Approximate values from a learned model for materials that may not exist (not simulated directly):

Task: estimate the ML-r2SCAN+rVV10 result for Ba₂ZnAu₃Bi₄ (space group P4̄m2).
Answer: reflection dip wavelength λ_dip 557 nm

Task: estimate the ML-r2SCAN result for Sc₆PdAl₂ (space group P6̄2m).
Answer: reflection dip wavelength λ_dip 494 nm